Estimates, from a fitted model

ML-estimated bandgap [electronvolts]:
HfS1.46Se0.54 1.66
LiGa<sub>0.4</sub>In<sub>0.6</sub>Te<sub>2</sub> 1.79
Li<sub>3</sub>RuO<sub>4</sub>·6H<sub>2</sub>O 2.53
La<sub>1.6</sub>Nd<sub>0.4</sub>O<sub>3</sub> 5.08
Ho<sub>2</sub>Zn<sub>2</sub>SiO<sub>7</sub> 5.11
Pb0.8Ba1.2GeO4 3.78
ZnCrSiSb<sub>2</sub>P<sub>2</sub> 0.39
CsMn<sub>0.03</sub>In<sub>0.97</sub>Sn<sub>2</sub>Se<sub>6</sub> 1.87